Estimates for ideal, clean interfaces

estimated r2SCAN+rVV10 gives orthorhombic V6Si5(010) on top of bct In(110) a work of separation of 1.89 J/m².
estimated r2SCAN+rVV10 gives cubic perovskite RbCaF3(100) on top of cubic ZnTe(110) a work of separation of 0.35 J/m².
estimated r2SCAN+rVV10 predicts that body-centered cubic Ta(110) on top of cubic SrTiO3(100) (remark: this method failed a lab check: work of separation) has a work of separation of 2.93 J/m².
estimated r2SCAN+rVV10 predicts that Ru(0001)/Si-terminated CoSi(111) (FeSi structure) (remark: this method has passed no lab check, and failed one on pairs that react) has a work of separation of 4.35 J/m².
estimated r2SCAN+rVV10 gives Pbcn W2C(010) on Pm-3m PdCu3(110) a work of separation of 3.78 J/m².
estimated r2SCAN+rVV10 gives cubic TbHg(100) on top of α-CaF2(110) (remark: this method failed a lab check: work of separation) a work of separation of 0.98 J/m².
estimated r2SCAN+rVV10 gives Pm-3m NiAl(110) on R-3m PtCoO2(0001) a work of separation of 5.62 J/m².
estimated r2SCAN+rVV10 predicts that Cd(0001)/Ta3N5(011) (pseudobrookite structure) (remark: this method failed its lab check) has a work of separation of 0.78 J/m².